# Properties predicted by machine learning for materials that may not exist (not simulated directly)

With ML-r²SCAN, we obtain for the (001) surface of Cs2Se2O7 [C2/c] a predicted E<sub>gap</sub> at the surface of 4.15 eV.
With ML-HSE, we obtain for triclinic Fr<sub>4</sub>Ga<sub>2</sub>(NH<sub>2</sub>)(OH)<sub>2</sub>F<sub>7</sub> [P1] a predicted minimum vertical gap between the valence and conduction bands of 5.53 eV.
With ML-r²SCAN, we obtain for orthorhombic Bi<sub>3</sub>Ag<sub>2</sub>Ga<sub>3</sub> [Cmcm] an optical absorption per unit volume of a small spherical particle in water between 700 and 1350 nm of 2.83 μm²/μm³.
Calculations on rhombohedral ytterbium orthoaluminate (YbAlO<sub>3</sub>) [R-3c] with ML-r²SCAN yield a predicted minimum vertical gap between the valence and conduction bands of 0.63 eV.